Surrogate-model predictions

Formula, Symmetry, System, Method, Result
polar orthorhombic HfO2, -, substitutional Lu on the Hf site in the first coordination shell of an interstitial O atom, ML-HSE06, binding energy (positive if they attract) (Lu_Hf(-1) + O_i(-2) → Lu_Hf–O_i(-3)) 0.07 eV
monoclinic ZrO2, P21/c, Mg_Zr-Cu_i pair, ML-estimated HSE06, fixed-charge binding energy (q = +2) 0.62 eV
HfZrO4, Pc, "F on O's site next to Zn on Zr's site, an ordered alloy", ML-predicted HSE06, neutral-state association energy 4.83 eV
wurtzite GaN, -, 1NN complex of an extra H atom between lattice sites with the Y_Ga substitutional defect, ML-predicted HSE06, binding energy of the -1 complex 0.55 eV
Si3N4, P63/m, "interstitial Be atoms with charge 0, β-phase", ML-r2SCAN, activation energy for migration 0.62 eV
β-Ga2O3, -, Ge_Ga-Sr_Ga complex, ML-HSE06, pair binding energy at total charge +1 0.23 eV
BeO, -, "W atom at an interstitial site carrying total charge +4, wurtzite", ML-r2SCAN, kinetic barrier to long-range diffusion 2.4 eV
SiC, -, "+2 state of Bi on the C site paired with a C vacancy, 4H", ML-predicted HSE06, migration enthalpy 6.59 eV